Surrogate-model predictions

crystal  symmetry  case  theory  result
corundum (aluminium oxide)  -  Li_Al–S_O pair  ML-predicted HSE06  association energy for (Li_Al–S_O)^3+ from Li_Al^+ + S_O^2+ (> 0 is attractive) 4.72 eV
anatase TiO2  I41/amd  interstitial Be next to interstitial Cl  ML-predicted HSE06  association energy for neutral pair from neutral constituents (> 0 is attractive) 0.79 eV